Surrogate-model predictions

Crystal, Method, Remark, Ideal work of separation (W_sep) [J m-2]
TaB(001) [Cmcm]/YSi(010) [Cmcm], surrogate r²SCAN+rVV10, -, 3.39
TiIr3(110) [Pm-3m]/Co(0001) [P6_3/mmc], surrogate r²SCAN+rVV10, -, 4.35
TiO(201) [C2/m]/Sc2C(01-11) [P-3m1], surrogate r²SCAN+rVV10, -, 2.01
WC(10-11) [P-6m2]/Y2C(0001) [R-3m], surrogate r²SCAN+rVV10, -, 2.82
ZrRh3(100) [Pm-3m]/TiIr3(100) [Pm-3m], surrogate r²SCAN+rVV10, -, 6.74
Cmcm Nb2B3(010) on P4/mbm V3B2(100), surrogate r²SCAN+rVV10, -, 5.46
Ta2N(10-10) [P-31m]/BeSe(100) [F-43m], surrogate r²SCAN+rVV10, this method failed a lab check: work of separation, 2.71
Cmc21 ZrGeTe4(010) on Pnma GeSe(001), surrogate r²SCAN+rVV10, -, 0.2